Surrogate-model predictions

Compound	Functional	Remark	Work of separation [J/m²]
V$_2$GaC(0001)/CuAlTe$_2$(001)	ML-r2SCAN+rVV10	this method failed a lab check: work of separation	2.6
PtGe$_2$(101)/HgCdTe$_2$(100) [zincblende (110)]	ML-r2SCAN+rVV10	this method failed a lab check: work of separation	0.8
LaCd(111)/Ca$_2$SnO$_4$(010)	ML-r2SCAN+rVV10	this method failed a lab check: work of separation	3.2
SrMg(110)/BeTe(110)	ML-r2SCAN+rVV10	this method failed a lab check: work of separation	1.1
TiRu(111)/Mo(110)	ML-r2SCAN+rVV10	-	4.8
P-3m1 CaCd2As2(0001) on F-43m InAs(111)A	ML-r2SCAN+rVV10	-	0.7
Hf$_2$Si(101)/FeCo(110)	ML-r2SCAN+rVV10	-	3.7
Si$_3$Ge(110) [diamond structure (100)]/LiOH(001)	ML-r2SCAN+rVV10	-	0.2
TiIr$_3$(110)/Pd$_3$Sn(100)	ML-r2SCAN+rVV10	-	4.4
monoclinic MoO$_2$(100)/LaRh$_2$(111)	ML-r2SCAN+rVV10	-	2.1
MoSi$_2$(110)/ThIr$_5$(11$\bar{2}$1)	ML-r2SCAN+rVV10	-	4.3
Fm-3m Co2MnGa(110) on P3221 SiO2(01-11)	ML-r2SCAN+rVV10	this method failed a lab check: work of separation	1.7